## B10H10Br4 [P21/c, #14]
ML-r2SCAN+rVV10 shifted to the HSE06 gap results
onset of direct absorption at 1 per μm: 5.49 eV

## C11H11NO3S [P-1]
ML-r2SCAN shifted to the HSE06 gap + spin-orbit coupling results
onset of direct absorption at 1 per μm: 3.89 eV

## Ba3RaTl2Pb2Se12 [I4/m, #87]
ML-r2SCAN+rVV10 shifted to the HSE06 gap results
onset of direct absorption at 1 per μm: 1.33 eV

## Te2H6C6SeN [P-1, #2]
ML-r2SCAN+rVV10 shifted to the HSE06 gap results
onset of direct absorption at 1 per μm: 1.59 eV

## SrCrAsO6 [P312]
ML-r2SCAN+U shifted to the HSE06 gap results
onset of direct absorption at 1 per μm: 2.39 eV

## CoPd2F11 [Ibam, #72]
ML-r2SCAN+U shifted to the HSE06 gap results
onset of direct absorption at 1 per μm: 2.16 eV

## Na4PbIn2Se6 [C2, #5]
ML-r2SCAN shifted to the HSE06 gap + spin-orbit coupling results
onset of direct absorption at 1 per μm: 2.33 eV

## BiI2 [C2/m, #12]
ML-r2SCAN+rVV10 shifted to the HSE06 gap results
onset of direct absorption at 1 per μm: 2.18 eV